These calculated values have been blurred a little, so none is exact

Compound	Symmetry	System	Method	Remark	Ε(-1/-3) measured down from the conduction band edge [eV]
α-quartz SiO2	P3221	H interstitial with C occupying one O site as its nearest neighbour	approximate HSE06	the host may rearrange around C_O–H_i(-3); C_O–H_i(-3) may not be converged; at or just beyond a band edge in HSE06	-0.34